All results below come from a machine-learned surrogate that estimates what the named method would give; none is a calculation or measurement. Some random noise has been added.

Going by ML-predicted r2SCAN meta-GGA, the relaxed work of separation (cost per unit area of detaching the film, with the impurity on the more favourable face) for Pb(111) deposited over B at a coverage of 0.86 ML on B-terminated aluminium diboride-type VB2(0001) (remark: not checked against measurements) should be about 0.7 J/m².
Turning to a layer of NiAl(110) on a substrate of rhenium diboride-type ReB2(10-10) with C at 0.19 monolayer coverage sandwiched between them (remark: not checked against measurements), the ML-predicted r2SCAN meta-GGA relaxed separation energy per unit area amounts to 2.8 J/m².
ML-predicted r2SCAN+rVV10 work of adhesion (energy per area to part the interface into relaxed surfaces, leaving the impurity where the energy is lower) for the Ta(110)/HfO2(001) (tetragonal zirconia type) stack with C at 9.2 atoms per nm² between the layers (remark: this method failed a lab check: a work of adhesion's change between two substrates): 1.58 J/m².
Evaluating the impurity-modified work of separation for a layer of TiAl(101) on a substrate of HfO2(111) (baddeleyite type) with 1/4 ML of B sandwiched between them (remark: this method failed a lab check: a work of adhesion's change between two substrates) with ML-predicted r2SCAN+rVV10 gives 1.46 J/m².
The ML-predicted r2SCAN meta-GGA functional places the work of separation (relaxed, with the impurity staying on whichever surface gives the lower energy) for RuAl(110) bonded to CrB-type TaB(111) with 4.9 atoms of F per square nanometre in between (remark: not checked against measurements) at 1.8 J/m².
In the case of the Mo(110)/ZrO2(001) (tetragonal zirconia type) interface after the addition of an amount of S equivalent to 0.15 ML (remark: this method failed a lab check: a work of adhesion's change between two substrates), the relaxed work of adhesion from ML-predicted r2SCAN+rVV10 is about 1.5 J/m².
Within the ML-predicted r2SCAN meta-GGA approximation, the relaxed adhesion energy (work per area to split the interface, minimized over which surface keeps the impurity) for Ta(110) deposited over an amount of Cl equivalent to 0.54 ML on B-type pentoxide-type Nb2O5(111) (remark: not checked against measurements) takes the value 0.1 J/m².
Density functional theory with ML-predicted r2SCAN meta-GGA puts the film-substrate work of separation (including relaxation, with the impurity remaining on the surface where it is more stable) for an overlayer of Nb(110) on ilmenite-type MgTiO3(10-14) with an amount of C equivalent to 0.89 ML at the buried interface (remark: not checked against measurements) at about 0.2 J/m².
ML-predicted r2SCAN+rVV10 interfacial work of separation for the Cr(110)/matlockite-type LaOBr(001) interface with Si at 0.31 monolayer coverage (remark: this method failed a lab check: a work of adhesion's change between two substrates): 0.5 J/m².
At the ML-predicted r2SCAN meta-GGA level, the work of separation after relaxation for Sn(100) in contact with W-terminated CuAl2-type W2B(001) across an interface containing 6.5e14 B atoms per square centimetre (remark: not checked against measurements) is 1.79 J/m².
For the RuAl(110)/ζ-Fe2N-type W2C(101) interface with H at 0.21 monolayer coverage (remark: this method has passed no lab check, and failed one on pairs that react), the relaxed separation work (lower of the values for leaving the impurity on the film or on the substrate) at the ML-predicted r2SCAN+rVV10 level of theory is about 3.67 J/m².
For the W(110)/rock salt-type HfC(001) boundary decorated with a sheet density of 5.8e14 H atoms per cm² (remark: this method has passed no lab check, and failed one on pairs that react), the film-substrate work of separation (including relaxation, with the impurity remaining on the surface where it is more stable) expected from ML-predicted r2SCAN+rVV10 is 2.7 J/m².
With ML-predicted r2SCAN+rVV10, the work of separation after relaxation for the Sn(100)/Ta-terminated aluminium diboride-type TaB2(0001) interface after the addition of F at an areal density of 3.0 nm^-2 (remark: this method has passed no lab check, and failed one on pairs that react) is about 2.35 J/m².
Note that the ML-predicted r2SCAN+rVV10 relaxed separation energy per unit area for the Ag(001)/cubic perovskite-type SrMoO3(110) interface with 9.8e14 Cr atoms per square centimetre (remark: this method has passed no lab check, and failed one on pairs that react) is 2.1 J/m².
If ML-predicted r2SCAN+rVV10 is used for TaN(10-10) (tungsten carbide type) coated with W(110), with 3.6e14 atoms/cm² of H at the boundary (remark: this method has passed no lab check, and failed one on pairs that react), the resulting relaxed work of separation (cost per unit area of detaching the film, with the impurity on the more favourable face) is 2.84 J/m².
